amorphous Bi58Ga33Ge9 oxide by ML-r2SCAN+rVV10 (remark: a learned potential made the glass) => mass density 7.24 g/cm^3